Estimated by a model fitted to DFT

Compound & Symmetry & System & Theory & Remark & Result \\
\hline
B4 ZnO & - & As_Zn-Zn_i complex & surrogate HSE06 & shallow levels aren't counted & charge transition level (+5/+3) below the conduction band minimum 2.1 eV \\
wurtzite AlN & P63mc & 1NN complex of Cr at an interstitial site with the N monovacancy & ML-estimated HSE06 & shallow levels aren't counted & energy of the 0/-1 transition below the conduction band bottom 1.33 eV \\
beta-Ga2O3 & C2/m & C on Ga's site next to Sc on Ga's site & ML-predicted HSE06 & shallow levels aren't counted & transition level below conduction band (+2/+1) 3.68 eV \\
HfZrO4 & Pc & substitutional Mg on the Zr site next to a single W atom replacing Hf, an ordered alloy & estimated HSE06 & shallow levels aren't counted & -5/-6 transition level relative to the CBM (downward) 0.02 eV \\
bulk hexagonal BN & - & one Na atom in an interstitial position and Si on the N sublattice side by side & ML-predicted HSE06 & shallow levels aren't counted & +2/+1 transition level relative to the CBM (downward) 4.32 eV \\
molybdenite (MoS2) & P63/mmc & complex of Al at a Mo site and Mg on the Mo site & estimated HSE06 & shallow levels aren't counted & CBM-referenced depth of ε(-1/-2) 0.94 eV \\
wurtzite GaN & P63mc & 1NN complex of Re at a site normally held by Ga with the Re-on-Ga substitution & surrogate HSE06 & shallow levels aren't counted & +1/0 transition level relative to the CBM (downward) 0.85 eV \\
wurtzite BeO & - & Si on Be's site next to interstitial Fe & surrogate HSE06 & shallow levels aren't counted & distance of the -2/-4 level below the conduction band 0.52 eV \\
β-Si3N4 & P63/m & empty Si lattice site with the Hf_Si substitutional defect as its nearest neighbour & ML-predicted HSE06 & shallow levels aren't counted & transition level below conduction band (-1/-2) 3.95 eV \\
zircon, ZrSiO4 & - & tungsten in place of one silicon atom beside carbon at a zirconium site & estimated HSE06 & shallow levels aren't counted & 0/-1 level below the conduction band minimum 2.07 eV \\
monoclinic HfO2 & - & nearest-neighbor pair of an O_i interstitial and Ba on the Hf site & surrogate HSE06 & shallow levels aren't counted & distance of the +1/0 level below the conduction band 4.85 eV \\
4H-SiC & - & first-neighbour pair formed by a single Fe interstitial and K at a site normally held by Si & surrogate HSE06 & shallow levels aren't counted & transition level below conduction band (+1/0) 2.41 eV \\
quartz-type GeO2 & - & As on Ge's site next to S on O's site & ML-predicted HSE06 & shallow levels aren't counted & +1/-1 thermodynamic level below the CBM 1.3 eV \\
zinc-blende GaAs & F-43m & extra Mn atom between lattice sites immediately neighbouring the Zn_Ga substitutional defect & surrogate HSE06 & shallow levels aren't counted & 0/-1 thermodynamic level below the CBM 0.12 eV \\
bixbyite Y2O3 & - & Zn on the Y site beside substitutional La on the Y sublattice & ML-HSE06 & shallow levels aren't counted & transition level below conduction band (-1/-3) 0.31 eV \\
bixbyite In2O3 & - & O atom at an interstitial site beside a Be interstitial & ML-predicted HSE06 & shallow levels aren't counted & distance of the +2/0 level below the conduction band 1.16 eV \\
zinc-blende GaP & - & nearest-neighbour pair of Hf occupying one Ga site and Sn occupying one Ga site & ML-HSE06 & shallow levels aren't counted & transition level below conduction band (+2/+1) 0.06 eV \\